ML-r2SCAN predicts that a ScGe/Si(111) Schottky contact, with interfacial Ag has an interface energy of 0.73 J/m².